Estimated by a model fitted to DFT

Q: What does surrogate DFT (r2SCAN) give for vanadium migration by the interstitial mechanism in CdTe (F-43m) (zinc-blende, charge +1)?
A: The migration barrier is 0.59 eV.

Q: What does ML-predicted r2SCAN give for interstitial Fe with charge 0 in Al2O3 (corundum)?
A: The hopping barrier for long-range diffusion is 2.18 eV.

Task: estimate the ML-estimated HSE06 result for a complex of one Li atom in place of a host Hf atom and Y at a site normally held by Hf at nearest-neighbour separation in monoclinic HfO2.
Answer: fixed-charge binding energy for Li_Hf(0) + Y_Hf(-1) → Li_Hf–Y_Hf(-1) 0.58 eV

Task: estimate the ML-estimated r2SCAN result for Mo_i, q = +3 in rutile GeO2.
Answer: migration energy 2.15 eV

Q: What does estimated HSE06 give for substitutional Al on the Si sublattice paired with substitutional Sn on the Si sublattice in 3C-SiC (remark: shallow levels aren't counted)?
A: The CBM-referenced depth of ε(0/-1) is 1.94 eV.

Q: What does estimated HSE06 give for As on Ge's site next to F on Si's site in SiGe, ordered as zinc blende (the real alloy is random)?
A: The complex binding energy with E_F at the valence band's top is 0.2 eV.

Task: estimate the ML-HSE06 result for P on Ga's site next to Si on Zn's site in InGaZnO4 (P2/m) (an ordered alloy).
Answer: binding energy when E_F lies at mid-gap -0.99 eV

Task: estimate the ML-predicted HSE06 result for a complex of a Re_Ga substitution and Zr at a Ga site in β-Ga2O3 (remark: shallow levels aren't counted).
Answer: +2/+1 level, VBM-referenced 3.17 eV